Approximate values from a learned model for known or invented materials (not first-principles results).

At the ML-DFT (r2SCAN) level, amorphous Fe81B11Ca8 (remark: a learned potential made the glass) shows a formation energy per atom (E<sub>form</sub>) of 0.11 eV/atom. At the ML-r2SCAN+rVV10 level, Si<sub>21</sub>Ba<sub>15.1</sub>B<sub>2.7</sub>O<sub>61.2</sub> glass (remark: a learned potential made the glass) shows a formation energy per atom (E<sub>form</sub>) of -3.12 eV/atom.